Surrogate-model predictions

Calculations on interstitial nickel beside copper replacing a gallium atom in beta-Ga2O3 (space group C2/m) with ML-HSE06 (remark: shallow levels aren't counted) yield a depth of the +1/0 level below the CBM of 2.26 eV.